# Machine-learning estimates for real and hypothetical materials (not calculations)

Task: estimate the ML-RPBE result for the (10-11) surface of Li4P2S6 (space group P-3m1).
Answer: DFT-RPBE adsorption energy E_ads of O 1.57 eV

Task: estimate the ML-DFT-r2SCAN result for the Cs₂VSbSe₂S₃ (120) surface (space group Ama2, #40).
Answer: adsorption energy of CH₃ calculated with the r²SCAN functional 0.77 eV

Task: estimate the ML-DFT-r2SCAN result for the (0001) surface of SrSn2Sb2As4 (space group P-3m1).
Answer: E_ads(H) from r2SCAN 0.63 eV

Q: What does ML-RPBE give for the V₄Pd (110) surface (space group I4/m, #87)?
A: The DFT-RPBE adsorption energy E_ads of O is -2.30 eV.

Q: What does an ML model of the study of adsorption in HSE06+D4 (starting from r²SCAN+rVV10's structures) give for the MnRh₂S₄ (100) surface (space group C2/m, #12)?
A: The H adsorption energy (HSE06+D4) is -0.47 eV.

Task: estimate the ML-RPBE result for the (110) surface of Zr3Sb (space group P42/n).
Answer: DFT-RPBE adsorption energy E_ads of C 1.17 eV

Q: What does ML-RPBE give for the Ni₂TiFe (110) surface (space group Fm3̄m, #225)?
A: The DFT-RPBE adsorption energy E_ads of O is -1.59 eV.

Q: What does an ML model of the study of adsorption in HSE06+D4 (starting from r²SCAN's structures) give for the (100) surface of Hg2CdTe3 (space group Cmc21)?
A: The S adsorption energy (HSE06+D4) is 0.88 eV.